Estimates for ideal, clean interfaces

Crystal; Method; Remark; W_sep [J m⁻²]
ScGe2 (010)/RbCaF3 (110) interface; estimated r2SCAN+rVV10; this method failed a lab check: work of separation; 1.03
P213 PtAl(111) on Im-3m Ta(110); estimated r2SCAN+rVV10; -; 4.35
Lu (10-10)/Ni2Ge (001) interface; estimated r2SCAN+rVV10; -; 4.25
ZrNi3 (0001)/Ba2PdF6 (100) interface; estimated r2SCAN+rVV10; this method failed a lab check: work of separation; 1.6
TbMg (110)/TaMoN (001) interface; estimated r2SCAN+rVV10; -; 2.12
Pm-3m Ti3InN(100) on Fm-3m K2Te(111); estimated r2SCAN+rVV10; this method failed a lab check: work of separation; 0.42
Fm-3m Rh(110) on Pm-3m LaMg(110); estimated r2SCAN+rVV10; -; 4.17
BaHCl (001)/BiOF (001) interface; estimated r2SCAN+rVV10; -; 0.31
CoAl (100)/Ni3Se2 (10-11) interface; estimated r2SCAN+rVV10; -; 3.16
Pm-3m ScPt3(100) on P-3m1 CaI2(0001); estimated r2SCAN+rVV10; this method failed a lab check: work of separation; 0.55
Ba2PdF6 (100)/NaRhO2 (10-14) interface; estimated r2SCAN+rVV10; -; 0.85
GaP (111)B/Bi2GeTe4 (0001) interface; estimated r2SCAN+rVV10; -; 0.42
R-3m YOF(01-12) on P21/c BaO2H2(001); estimated r2SCAN+rVV10; -; 1.03
I4/mmm K2UO4(001) on Fdd2 Ba3P4(110); estimated r2SCAN+rVV10; -; 0.41
NbAs (001)/Sb (01-15) interface; estimated r2SCAN+rVV10; -; 2.98
Na (110)/InAs (110) interface; estimated r2SCAN+rVV10; this method failed a lab check: work of separation; 1.02
ScSb (100)/AlO2H (100) interface; estimated r2SCAN+rVV10; this method failed a lab check: work of separation; 0.31
Tm (0001)/CdBr2 (0001) [4H polytype] interface; estimated r2SCAN+rVV10; this method failed a lab check: work of separation; 1.13
MgB2 (10-10)/CoB (001) interface; estimated r2SCAN+rVV10; -; 4.91
TbN (100)/Sc2O3 (100) interface; estimated r2SCAN+rVV10; -; 1.53
MgAl2O4 (100)/AgIn5Se8 (001) interface; estimated r2SCAN+rVV10; -; 0.61
Pm-3m VRh3(110) on Fd-3m PrPt2(111); estimated r2SCAN+rVV10; -; 4.13
CuAu3 (100)/ScS (100) interface; estimated r2SCAN+rVV10; -; 1.65
P63mc InN(0001)B on Cmcm CaSO4(100); estimated r2SCAN+rVV10; -; 0.88
NdSe (100)/TaRuSb (110) interface; estimated r2SCAN+rVV10; this method failed a lab check: work of separation; 1.9
Ni3N (0001)/Pd (100) interface; estimated r2SCAN+rVV10; -; 3.97
MoC (10−11) (tungsten carbide structure) covered by Ir (111); estimated r2SCAN+rVV10; this method has passed no lab check, and failed one on pairs that react; 4.48
P-62m TaN(10-11) on P-6m2 MoC(10-10); estimated r2SCAN+rVV10; -; 3.88
P63/mcm Sc5Ge3(10-10) on P4mm BaTiO3(100); estimated r2SCAN+rVV10; this method failed a lab check: work of separation; 2.67
Ti5Si3 (10−10) (Mn5Si3 structure) covered by Al (001); estimated r2SCAN+rVV10; this method has passed no lab check, and failed one on pairs that react; 2.81
Nb2GaC (0001)/RbNdS2 (10-14) interface; estimated r2SCAN+rVV10; this method failed a lab check: work of separation; 1.39
PtSn2 (111)/ErMg (111) interface; estimated r2SCAN+rVV10; -; 2.57